Formula, Symmetry, Theory, me* [m_0]
monoclinic B₁₂H₁₂Hg, "C2/c, monoclinic", ML-r2SCAN meta-GGA, 1.3